These notes report only estimates from a machine-learned model of what the named methods would give, not calculations or measurements. Some random noise has been added.

Our surrogate r²SCAN estimate of the relaxed interfacial work of separation for a layer of Ag(001) on a substrate of ZrN(001) with 0.69 ML of C sandwiched between them (remark: not checked against measurements) is 1.16 J/m².
The table lists the surrogate r²SCAN relaxed work of separation for Cu3Au(111) deposited over an amount of P equivalent to 0.62 ML on Al-terminated Ti2AlN(0001) (remark: not checked against measurements) as about 1.4 J/m².
Within the surrogate r²SCAN approximation, the relaxed separation work (lower of the values for leaving the impurity on the film or on the substrate) for La(111) in contact with TiN(001) across an interface containing 7.3 N atoms per square nanometre (remark: not checked against measurements) takes the value 0.35 J/m².
Turning to IrO2(110) coated with Rh(111), with 6.7 N atoms per square nanometre at the boundary (remark: this method has passed no lab check, and failed one on pairs that react), the surrogate r2SCAN+rVV10 relaxed separation work amounts to 1.4 J/m².
With the surrogate r²SCAN functional, the work of separation (relaxed, with the impurity staying on whichever surface gives the lower energy) for the interface between Ti(0001) and CaF2(111) containing Si impurities at 1.1e15 cm⁻² (remark: not checked against measurements) works out to 0.1 J/m².
